Compound	Symmetry	Functional	Result
La3Cr4LuO12	P-62m	ML-r²SCAN+U	formation energy with SOC -3.2 eV atom⁻¹
Sr5Sc6O14	Cmc21	ML-r²SCAN	electron density-of-states effective mass 1.0 m₀
AuMnO4	I4_1/amd	ML-r²SCAN+U	C44 16 GPa
Zn2Sn4Ge3O9	Imm2	ML-r²SCAN	vibrational free energy F_vib at T = 600 K -98 meV atom⁻¹
PbLa5Te4	I4/m	ML-r²SCAN	interband part of Im ε(ω) at a photon energy of 3 eV 5.1
P63/mmc LaSeF(0001) on P63/mmc YSF(0001)	-	ML-r²SCAN+rVV10	minimum atom–atom distance between film and substrate 2.2 angstrom
CoGa2S4	Fd-3m	ML-r²SCAN	maximum local magnetic moment 2.3 Bohr magnetons
LaAg2ZnIn	Imm2	ML-r²SCAN	L* 80
Cs5AlCl8	I-4m2	ML-r²SCAN+rVV10	electron effective mass along c 0.5 m₀
Y2ThRu6	R-3m	ML-r²SCAN	solar-weighted absorptance of an optically thick sample 33 %
ZrSn5Ga4	R-3m	ML-r²SCAN	DOS at the Fermi level (SOC included) 0.42 per eV per atom
ScMg2Fe	P4mm	ML-r²SCAN	interband part of Im ε(ω) at a photon energy of 1.25 eV 26